Machine-learning estimates, not calculations

Sc2O3 [Ia-3], S in interstitial configuration carrying total charge +2, bixbyite by estimated HSE06 => long-range migration barrier 1.65 eV
MoS2, P interstitial, q = +1, bulk 2H by ML-r2SCAN => migration barrier 0.86 eV
TiO2 [I41/amd], Y on Ti moving with a neighbouring V_Ti [-5], anatase by surrogate r2SCAN => migration energy 2.26 eV
zinc-blende ZnSe, Ta on the Zn site paired with a Zn vacancy in charge state -1 by ML-estimated HSE06 => long-range migration barrier 1.79 eV
AlAs, -2 state of Zr_Al bound to a nearest-neighbour Al vacancy, zinc-blende by ML-r2SCAN => migration barrier 1.95 eV
zinc-blende ZnTe, vacancy-mediated Ge_Zn (V_Zn partner) carrying total charge 0 by surrogate HSE06 => migration barrier 1.74 eV
ZrO2 [P42/nmc], Fe_i in charge state +4, tetragonal by ML-predicted r2SCAN => rate-limiting migration barrier 2.05 eV
zinc-blende BAs, Ti in interstitial configuration carrying total charge +2 by surrogate HSE06 => kinetic barrier to long-range diffusion 2.7 eV
Y2O3 [Ia-3], Cl migration by the interstitial mechanism, bixbyite, charge +1 by ML-r2SCAN => migration energy 1.68 eV
GaP, N interstitial in charge state 0, zinc-blende by ML-predicted r2SCAN => rate-limiting migration barrier 1.31 eV
SnO [P4/nmm], As atom at an interstitial site in charge state +3, tetragonal by estimated r2SCAN => diffusion barrier 1.11 eV
SiC [P63mc], Sr migration by the vacancy mechanism, 4H, on C's site, paired with a vacancy of C, charge -4 by surrogate HSE06 => migration energy 4.27 eV
YF3 [Pnma], diffusing Pd interstitials, q = +3, orthorhombic by ML-r2SCAN => migration barrier 2.14 eV
Cu2O, -1 state of P(i), cuprite by surrogate HSE06 => diffusion barrier 0.93 eV
GaN [P63mc], mobile interstitial Fe in the 0 charge state, wurtzite by ML-predicted HSE06 => migration energy 0.88 eV
HfO2 [P21/c], migration of interstitial Ru, monoclinic, charge +3 by ML-r2SCAN => energy barrier for diffusion (excluding formation) 3.32 eV
LiTaO3 [R3c], Si migration by the interstitial mechanism, rhombohedral, charge +2 by ML-estimated r2SCAN => migration enthalpy 1.48 eV
ZnO [P63mc], Pt_i(+2), wurtzite by ML-predicted r2SCAN => migration barrier 1.35 eV
fcc Ag, Ag-site La with an adjacent Ag vacancy by ML-r2SCAN => long-range migration barrier 0.98 eV
SnO2 [P42/mnm], migration of interstitial bromine, rutile, charge -1 by ML-estimated HSE06 => migration enthalpy 0.34 eV
La2O3 [P-3m1], C migration by the vacancy mechanism, hexagonal, on O's site, paired with a vacancy of O, charge -2 by ML-r2SCAN => hopping barrier for long-range diffusion 2.16 eV
In2O3 [Ia-3], Re migration by the vacancy mechanism, bixbyite, on In's site, paired with a vacancy of In, charge -3 by estimated HSE06 => migration barrier 2.73 eV
garnet Y3Al5O12, Br_int carrying total charge -1 by ML-HSE06 => migration barrier 1.02 eV
bcc Ta, O_Ta–V_Ta pair by ML-estimated r2SCAN => migration enthalpy 0.96 eV